Compound & Theory & Remark & Form. energy [eV atom⁻¹] \\
\hline
SiTiON glass (26 at.% Si, 11.2 at.% Ti, 39.6 at.% O and 23.2 at.% N) & ML-DFT (r2SCAN) & a learned potential made the glass & -2.17 \\
amorphous La48Al41Si11 oxide & ML-DFT (r2SCAN) & a learned potential made the glass & -3.41 \\